# Values estimated by a neural network for materials that may not exist

compound & symmetry & theory & remark & result \\
\hline
Sb(0001)/Zr-ended Zr₂SnC(0001) (211 MAX type) & - & ML-r2SCAN+rVV10 & this method failed a lab check & interfacial cleavage energy 2.11 J/m2 \\
Ni₂Si₂U & I4/mmm & ML-r²SCAN & - & estimated energy gap 0.00 eV \\
Ni5CuGe3 & P63/mcm & ML-r²SCAN & - & Drude plasma frequency 4.18 eV \\
amorphous Ga81La13Mg6 oxide & - & an ML model of a learned potential & - & mass density ρm 4.54 g/cm³ \\